Estimates, from a fitted model

# ML-estimated highest phonon frequency [cm⁻¹]; ML-estimated Debye temperature [K]; ML-estimated bulk modulus K [GPa]
Zr1.0104Hf0.0097Si0.2427Ge0.7282P0.0073O4 886 602 232
Cl2O5 1194 206 10.7
Al2TeO6 854 808 232
K2NaGa0.98Cr0.02F6 548 403 48.7
Br3I6IrK2Pd 246 110 13.5
B4La7Ni3O24Sc3 1156 478 154
P2I2H8S2C16 3127 201 10.4
Ba2O6RhV 804 357 105
Tm2.55Gd0.45B5O12 1337 578 171
Hf0.34Zr0.66SiO4 1025 664 232
monoclinic AgBa2ClO6 (space group P21/c, #14) 903 248 65
Rb2NiSi2 613 202 22.9
Yb2AgSn3 165 194 57
LaSBr (space group Pmmn) 278 215 42.3
Ca5O13Si4 1057 588 98
N4Os 1245 396 106